ML-r2SCAN shifted to the HSE06 gap predicts that Na7Hf6I31 (R-3) has an optical birefringence at 589 nm of 0.0155. ML-r2SCAN shifted to the HSE06 gap gives GdYO2Se (P3m1) an optical birefringence at 589 nm of 0.0191. ML-r2SCAN+rVV10 shifted to the HSE06 gap gives CrPSeO3 (C2/m) an optical birefringence at 589 nm of 0.32. ML-r2SCAN+U shifted to the HSE06 gap gives K2MnF6 (C2/m) an optical birefringence at 589 nm of 0.0174. ML-r2SCAN+rVV10 shifted to the HSE06 gap predicts that CsAg2PSe3S (Cm) has an optical birefringence at 589 nm of 0.204. ML-r2SCAN shifted to the HSE06 gap with spin–orbit coupling gives Na3YBi2Se6 (C2/m) an optical birefringence at 589 nm of 0.65. ML-r2SCAN shifted to the HSE06 gap gives Y3ScSe6 (Pnnm) an optical birefringence at 589 nm of 0.145. ML-r2SCAN+rVV10 shifted to the HSE06 gap predicts that RaMn2Sb2 (I4/mmm) has an optical birefringence at 589 nm of 0.30. ML-r2SCAN+U shifted to the HSE06 gap gives CoCr3RhO12 (P-1) an optical birefringence at 589 nm of 0.41. ML-r2SCAN+rVV10 shifted to the HSE06 gap gives C7H11BrO3Se (Cc) an optical birefringence at 589 nm of 0.121. ML-r2SCAN+rVV10 shifted to the HSE06 gap predicts that C8H8HgF6N4Sb (P-1) has an optical birefringence at 589 nm of 0.38. ML-r2SCAN shifted to the HSE06 gap predicts that Ni3YF9 (Cc) has an optical birefringence at 589 nm of 0.0208. ML-r2SCAN shifted to the HSE06 gap gives Ca6ThZr2N8 (P21) an optical birefringence at 589 nm of 0.117. ML-r2SCAN shifted to the HSE06 gap gives ZnC6O8N2·2H2O (C2/c) an optical birefringence at 589 nm of 0.48. ML-r2SCAN+rVV10 shifted to the HSE06 gap gives CsScCl6 (P-31c) an optical birefringence at 589 nm of 0.179. ML-r2SCAN+U shifted to the HSE06 gap predicts that Ba2Tl2O5 (C2/c) has an optical birefringence at 589 nm of 0.218. ML-r2SCAN+rVV10 shifted to the HSE06 gap gives C16H14ClFO (P21) an optical birefringence at 589 nm of 0.27. ML-r2SCAN shifted to the HSE06 gap gives Y(OH)2Cl (P21/m) an optical birefringence at 589 nm of 0.049. ML-r2SCAN shifted to the HSE06 gap gives NaGdP4O12 (P21) an optical birefringence at 589 nm of 0.0133. ML-r2SCAN shifted to the HSE06 gap gives La2CuAsS5 (P-1) an optical birefringence at 589 nm of 0.246. ML-r2SCAN+rVV10 shifted to the HSE06 gap predicts that Ta(NH3)3F5 (P21/c) has an optical birefringence at 589 nm of 0.027. ML-r2SCAN shifted to the HSE06 gap predicts that Mg3CdS4 (P-43m) has an optical birefringence at 589 nm of 0.0059. ML-r2SCAN shifted to the HSE06 gap predicts that FrIF6 (R-3) has an optical birefringence at 589 nm of 0.0082. ML-r2SCAN shifted to the HSE06 gap predicts that In2ZrTe5 (Pnma) has an optical birefringence at 589 nm of 0.68. ML-r2SCAN+U+rVV10 shifted to the HSE06 gap predicts that CsMnSbCl6 (P312) has an optical birefringence at 589 nm of 0.028. ML-r2SCAN shifted to the HSE06 gap predicts that BaZr2O5 (C2/m) has an optical birefringence at 589 nm of 0.028. ML-r2SCAN+U shifted to the HSE06 gap predicts that K2ThI2F4 (C2/m) has an optical birefringence at 589 nm of 0.153. ML-r2SCAN shifted to the HSE06 gap predicts that Ca3As6O6N8 (P-3) has an optical birefringence at 589 nm of 0.068. ML-r2SCAN+U+rVV10 shifted to the HSE06 gap gives Be3Co2Hg2Po3Br26 (I-4m2) an optical birefringence at 589 nm of 0.081. ML-r2SCAN+rVV10 shifted to the HSE06 gap predicts that YAlSe3 (Cm) has an optical birefringence at 589 nm of 0.128. ML-r2SCAN+rVV10 shifted to the HSE06 gap predicts that NbOF3 (Aem2) has an optical birefringence at 589 nm of 0.30. ML-r2SCAN shifted to the HSE06 gap predicts that Tl2PbMn2O7 (P21) has an optical birefringence at 589 nm of 0.184.